Source of all values: a machine-learned model estimating the named method's output, not calculations or measurements. Some random noise has been added.

Checked the ML-predicted r²SCAN relaxed work of adhesion for the Ir(111)/rock salt-type KCl(001) stack with C at a coverage of 0.67 ML between the layers (remark: not checked against measurements) and got about 0.05 J m⁻².
Note on the dopant-decorated vacancy S2Bi2V in diamond-cubic Ge: total binding energy (fully separated minus clustered, neutral charge states throughout) with ML-predicted HSE06 is 7.9 eV.
For the interface segregation energy of one Na atom in an interstitial position at an interface site in the Ru/Ge(001) stack (remark: an idealized interface), ML-predicted r²SCAN yields about -1.99 eV.
Method: ML-predicted r²SCAN; property: segregation energy (negative when the best interface site is more stable than a site inside the semiconductor); structure: N at a site normally held by Si located at the Si(110)/Zr3Cu4Si2 (relaxed from COD 1539121) boundary (remark: an idealized interface); value: -2.3 eV.
Next is substitutional Zn at the interface between Gd5Si3 and Si(111) (remark: an idealized interface), where ML-predicted r²SCAN puts the segregation energy (energy change on moving the dopant from inside the semiconductor to its most stable interface site) at -1.94 eV.
ML-predicted r²SCAN predicts the interfacial dopant segregation energy for an interface between Lu0.8Ti0.2O1.6 and Si(001) containing Mg at a site normally held by Si (remark: an idealized interface; a learned potential made the glass) to be -1.5 eV.
This section concerns a Sb substitutional neighboring Sc in an interstitial position in Si, whose association energy (> 0 is attractive) for neutral defects in ML-predicted HSE06 is 0.3 eV.
ML-predicted HSE06 puts the binding energy (positive if they attract) (between neutral defects) for Y on Ge's site next to interstitial Fe in zinc-blende SiGe (F-43m, an ordered alloy) at 2.12 eV.
According to ML-predicted r²SCAN, the segregation energy (energy change on moving the dopant from inside the semiconductor to its most stable interface site) for the ZrSi/Si(110) heterointerface hosting Te on the Si sublattice (remark: an idealized interface) equals -1.76 eV.
Modelling Pt(111) on rock salt-type MgO(110) with an amount of B equivalent to 0.85 ML where the two meet (remark: not checked against measurements) with ML-predicted r²SCAN, one finds that the work of separation after relaxation is 2.75 J m⁻².
